# Values estimated by a neural network

We ran ML-HSE06 on LiCeNbO5 [R3] and found that its estimated band gap is 3.93 eV.
We ran ML-HSE06 on Bi23MoSbAs7Se24 [Cm] and found that its estimated band gap is 0.40 eV.
When HCu3RhO6 [P-4m2] is calculated with ML-HSE06, the estimated band gap is 0.21 eV.
We ran ML-HSE06 on Nb6AsS7 [I4/mmm] and found that its estimated band gap is 0.00 eV.